Surrogate-model predictions

{"compound": "monoclinic HfO2", "space_group": "P21/c", "system": "N on O's site next to interstitial Hf", "method": "ML-estimated HSE06", "binding energy Eb for N_{O}^{-} + Hf_{i}^{2+} → (N_{O}–Hf_{i})^{+} (energy released on pairing) [eV]": 1.08}